Estimates, from a fitted model

For each compound: ML-estimated electron affinity χ [electron-volts]; ML-estimated formation enthalpy [eV/at.]
Al2 Cr1 N3: 2.77 -1.3
In0.12Ga0.88P: 3.80 -0.49
Ba2 Dy2 Te5: 3.33 -1.8
Cd2O: 4.19 -0.73
GeH6CNCl3: 2.88 -0.51
Ag2 Ba1 O3 Zn1: 2.56 -1.4
SnCH5P2Cl3: 3.28 -0.43
Br1 C2 Li5 O6 Pb1 S1: 2.20 -1.8
Ge2 Na1: 3.15 -0.13
C3 Hg1 N3 O3 Rb1 (P21/m): 2.63 -0.54
C2ClH2MnN3: 3.10 -0.23
GdPtCl7: 5.22 -1.5
Cl1 F1: 4.10 -0.50
CH6NSnBr2.97Cl0.03: 3.57 -0.43
CsMgGaTe3 (C2/c): 2.33 -0.9
H8C2OS2Br4Cl2 (P21/c): 3.13 -0.36
As0.79P0.21: 4.15 0.00
Ca4 P3 Sm1 Te1: 2.84 -1.5
Ag2 S4 Sn1 Sr1: 4.27 -0.9
Li0.5Zn0.5Si1.4Ga0.6N3: 2.12 -1.1
C4 Cl2 K2 N4 Pd1: 2.72 -0.35
Bi1 In1 Sr2 Te5: 3.90 -1.0
Br3 Rb1 Sn1: 3.34 -1.3
Br3CH5P2Sn: 3.54 -0.32
I4 Pb1: 4.18 -0.32
Mg0.02Zn2.98Sb2: 3.86 -0.12
Cu1.75Ag0.05Te (Fm-3m): 3.52 -0.14
Al2 N4 S1 Zr2: 3.22 -1.7
Pb0.1Si0.9: 4.15 0.06